ML-r²SCAN+rVV10 predicts that Ga$_{2}$Se$_{4}$Si (No. 23) has a vibrational free energy (298 K) of -25 meV/atom.

ML-r²SCAN+rVV10 gives As$_{3}$Ga$_{4}$Sb (No. 215) a vibrational free energy (298 K) of -22 meV/atom.

ML-DFT-r2SCAN gives Y3ZnGeF13 (P1) a vibrational free energy (298 K) of 8 meV/atom.

ML-DFT-r2SCAN gives hexagonal AlMnY₃S₇ (P6₃, No. 173) a vibrational free energy (298 K) of -3 meV/atom.

ML-DFT-r2SCAN predicts that SiAg3Bi3S4O4 (P3) has a vibrational free energy (298 K) of -16 meV/atom.

ML-r²SCAN+rVV10 gives Cu2SiGeS6 (P21/m) a vibrational free energy (298 K) of 1 meV/atom.

ML-r²SCAN+U gives SrScO3 (P21/c) a vibrational free energy (298 K) of 26 meV/atom.

ML-DFT-r2SCAN predicts that magnesium cadmium sulfide (MgCdS$_{2}$) (No. 26) has a vibrational free energy (298 K) of -10 meV/atom.